Properties predicted by machine learning for real and hypothetical materials (not calculations)

Bi3SbO7 (space group P-1), Cl on O's site by ML-HSE06 (remark: further charges may be stable) -> (1+/0) donor level above the valence band 3.0 eV
hexagonal CaCuP (space group P63/mmc), substitutional S on the P site (SP) by ML-HSE06 (remark: further charges may be stable) -> (1+/0) donor level above the valence band 0.4 eV
tetragonal ordered Hg0.75Cd0.25S (space group I-42m), H at an interstitial site (H_i) by ML-DD-RSH-CAM (remark: further charges may be stable) -> (1+/0) donor level above the valence band 1.0 eV
tetragonal zinc tin nitride (ZnSnN2) (space group I-42d), substitutional Sb on the Sn site (SbSn) by ML-DD-RSH-CAM (remark: further charges may be stable) -> (1+/0) donor level above the valence band 1.3 eV
double perovskite La2ZnPtO6, Pt on the Zn site (PtZn) by ML-HSE06 (remark: further charges may be stable) -> (1+/0) donor level above the valence band 2.1 eV
AgCd2InS4 (space group I-42m), interstitial H by ML-HSE06 (remark: further charges may be stable) -> (1+/0) donor level above the valence band 1.7 eV
Ho2O2Se (space group I4/mmm), Br on Se's site by ML-DD-RSH-CAM (remark: further charges may be stable; 4f levels left out) -> (1+/0) donor level above the valence band 3.3 eV
hexagonal W3Te2Se4 (space group P-6m2), substitutional Gd on the W site (GdW) by ML-r2SCAN+rVV10 with HSE06 band edges (remark: further charges may be stable; 4f levels left out) -> (1+/0) donor level above the valence band 0.1 eV
triclinic K3Ca(AsO4)2 (space group P-1), substitutional N on the O site (NO) by ML-HSE06 (remark: further charges may be stable) -> (1+/0) donor level above the valence band 1.4 eV
BiCu24As7S32 (space group P-42m, tetragonal), Nd-for-As substitution by ML-r2SCAN with HSE06 band edges (remark: further charges may be stable; 4f levels left out) -> (1+/0) donor level above the valence band 0.3 eV
triclinic Mg5Al14Si5P24 (space group P1), Mg on the Al site (MgAl) by ML-r2SCAN+rVV10 with HSE06 band edges (remark: further charges may be stable) -> (1+/0) donor level above the valence band 0.1 eV
cubic Ag3AuSe2 (space group I4132), H at an interstitial site (H_i) by ML-DD-RSH-CAM (remark: further charges may be stable) -> (1+/0) donor level above the valence band 0.9 eV
rhombohedral In6WO12 (space group R-3), substitutional Br on the O site (BrO) by ML-r2SCAN with HSE06 band edges (remark: further charges may be stable) -> (1+/0) donor level above the valence band 3.6 eV
monoclinic Rb6Na2In4Te3As4Se (space group Pc), In on the Te site (InTe) by ML-r2SCAN+rVV10 with HSE06 band edges (remark: further charges may be stable) -> (1+/0) donor level above the valence band 0.7 eV
triclinic zinc pyrovanadate (Zn2V2O7) (space group P-1), vacancy on the O sublattice (v_O) by ML-DD-RSH-CAM (remark: further charges may be stable) -> (1+/0) donor level above the valence band 4.2 eV
orthorhombic ZnCd2S2Se (space group Cmc21), H at an interstitial site (H_i) by ML-HSE06 (remark: further charges may be stable) -> (1+/0) donor level above the valence band 2.1 eV
orthorhombic Sr2ZnO3 (space group Pnma), substitutional Cl on the O site (ClO) by ML-HSE06 (remark: further charges may be stable) -> (1+/0) donor level above the valence band 4.3 eV
BaSi4O9 (space group P-6c2), Cl on O's site by ML-HSE06 (remark: further charges may be stable) -> (1+/0) donor level above the valence band 4.9 eV
cubic lutetium nitride (LuN) (space group Fm-3m), interstitial Lu (Lu_i) by ML-r2SCAN with HSE06 band edges (remark: further charges may be stable) -> (1+/0) donor level above the valence band 1.1 eV
orthorhombic BaCaSn (space group Pnma), interstitial Ba (Ba_i) by ML-r2SCAN with HSE06 band edges (remark: further charges may be stable) -> (1+/0) donor level above the valence band 0.6 eV
orthorhombic KLaNb4Fe2O16 (space group Pmc21), K on the La site (KLa) by ML-DD-RSH-CAM (remark: further charges may be stable) -> (1+/0) donor level above the valence band 1.0 eV
tetragonal Al2SnSe (space group I-42d), Se on the Al site (SeAl) by ML-HSE06 (remark: further charges may be stable) -> (1+/0) donor level above the valence band 0.2 eV
monoclinic Sr3NH3 (space group P21/m), substitutional P on the N site (PN) by ML-HSE06 (remark: further charges may be stable) -> (1+/0) donor level above the valence band 0.6 eV
orthorhombic barium hexafluorohafnate (BaHfF6) (space group Cmme), interstitial F (F_i) by ML-r2SCAN with HSE06 band edges (remark: further charges may be stable) -> (1+/0) donor level above the valence band 1.1 eV